ML estimates for known or invented materials (not calculations).

Tm2ZrSi2Se4O5 (Pnma)
functional: ML-DFT (r2SCAN)
hole mass: 1.02 m0

K4Mn2PdF12 (I41/amd)
functional: ML-r2SCAN+U
CBM effective mass: 3.5 m0